* CuZn (110)–FeB-type HfSi (210) interface: ML-r2SCAN+rVV10 (remark: this method failed a lab check) ideal work of separation 2.67 J/m²